Estimated by a model fitted to DFT

Ge [Fd-3m], interstitial Y diffusion, diamond-cubic, charge +1
functional: surrogate r2SCAN
migration barrier: 1.48 eV

monoclinic HfO2, interstitial Be beside substitutional Si on the Hf sublattice
functional: estimated HSE06
remark: shallow levels aren't counted
(-1/-2) level measured from the valence band maximum: 5.24 eV

MgO [Fm-3m], Mg-site Cu with an adjacent Mg vacancy in charge state -3, rock-salt
functional: ML-predicted r2SCAN
long-range migration barrier: 1.88 eV

wurtzite BeO [P63mc], In_Be-La_Be complex
functional: ML-estimated HSE06
remark: shallow levels aren't counted
0/-1 thermodynamic level (from VBM): 8.23 eV

wurtzite ZnO [P63mc], complex of the In-on-Zn substitution and an interstitial Li atom at nearest-neighbour separation
functional: estimated HSE06
association energy for In_Zn(+1) + Li_i(+1) → In_Zn–Li_i(+2): -0.49 eV

diamond cubic Si [Fd-3m], B on Si's site next to interstitial vanadium (V, which isn't a vacancy)
functional: estimated HSE
binding energy Eb for Fermi level in the middle of the gap (positive means attraction): 0.82 eV

HfZrO4 [Pc], N on O's site next to Na on Hf's site, an ordered alloy
functional: ML-predicted HSE06
remark: shallow levels aren't counted
-2/-4 thermodynamic level (from VBM): 2.78 eV

zinc-blende ZnS, +3 state of F_S with a neighbouring V_S
functional: surrogate r2SCAN
kinetic barrier to long-range diffusion: 1.63 eV

C [Fd-3m], H_i-Na_i pair
functional: ML-HSE06
remark: shallow levels aren't counted
E(+1/0) − E_VBM: 2.27 eV

SiC [F-43m], In migration by the vacancy mechanism, 3C, on C's site, paired with a vacancy of C, charge +1
functional: ML-predicted r2SCAN
activation energy for migration: 7.11 eV

fluorite CaF2, complex of aluminum substituting for calcium and a nickel interstitial
functional: estimated HSE06
remark: shallow levels aren't counted
0/-1 charge-state transition energy above the VBM: 8.6 eV

cubic In2O3, Cu on In's site next to a vacancy of In
functional: estimated HSE06
Fermi-level-dependent binding energy at the host's own trapped hole's level: 0.77 eV